| crystal | space group | functional | modulus of elasticity in shear [GPa] |
|---|---|---|---|
| La₁₀Ag₂SeS₂N₂ | C2/m | ML-DFT-r2SCAN | 23.9 |
| CuMnS2 | Cm | ML-DFT-r2SCAN | 18.7 |
| Ca₄Sb₂Se | Pbam | ML-r²SCAN+rVV10 | 21.5 |
| cadmium hydroxide bromide (Cd(OH)Br) | P6₃mc | ML-r²SCAN+rVV10 | 15.2 |
| Mg2Pt4Al3 | Cmce | ML-DFT-r2SCAN | 48.8 |
| La2PdZnV2Pu2 | P3m1 | ML-DFT-r2SCAN | 23.5 |
| Al2B5 | Cmcm | ML-DFT-PBEsol | 105 |
| Li₂Ag₄Sn₅Te₄S₄ | P3m1 | ML-r²SCAN+rVV10 | 16.2 |